Machine-learning estimates, not calculations

At the estimated r2SCAN+rVV10 level, an antiperovskite Ti3InN(111)/cubic SrMnO3(111) stack (remark: this method failed a lab check: work of separation) shows an interface separation energy of 3.7 J/m^2.